Approximate values from a learned model for possibly hypothetical materials:

According to ML-r2SCAN, NiPd₂Si (space group No. 123) has a B_0 of 210 GPa.
According to ML-r2SCAN, Ag₂BrO₃P (space group No. 62) (remark: without LO-TO splitting) has a maximum zone-center phonon frequency (no LO-TO splitting) of 1165 cm^-1.
According to ML-r2SCAN, a-Ni₇₀Y₂₁Ta₉ (remark: a learned potential made the glass) has a ΔE_f of -0.21 eV atom⁻¹.
At the ML-HSE06 level, C₁₀H₁₂F₂O₄ (space group No. 14) shows an estimated E_g of 4.85 eV.
According to ML-r2SCAN, Co₄Hf₃Zr (space group No. 123) has a B_0 of 150 GPa.
According to ML-HSE06, TeO3 (space group P212121) has a static dielectric constant of 9.8.
According to ML-r²SCAN+rVV10, Mg₂Pd₈Te (space group No. 71) has a modulus of rigidity of 42.8 GPa.
According to ML-PBEsol, AsHg₄Pr₂S₂Se₃ (space group No. 160) has a B_0 of 52 GPa.
At the ML-r2SCAN level, the W–Fe antisite pair in Fe₂LuO₁₉W₅ (space group No. 6) (charge: 0) shows an energy required to interchange two atoms on nearby lattice sites of 1.87 eV.
According to ML-HSE06, non-crystalline Ge₁₇As₁₂Te₁₆Se₅₅ (remark: a learned potential made the glass) has an estimated gap without tail states of 2.04 eV.
According to ML-r²SCAN+rVV10, Ag₃K₂P₂Rb (space group No. 166) (remark: without LO-TO splitting) has a maximum zone-center phonon frequency (no LO-TO splitting) of 310 cm^-1.
According to ML-r2SCAN, Y2Mn15Al2 (space group R-3m) has a Drude plasma energy ħΩ_p of 1.40 eV.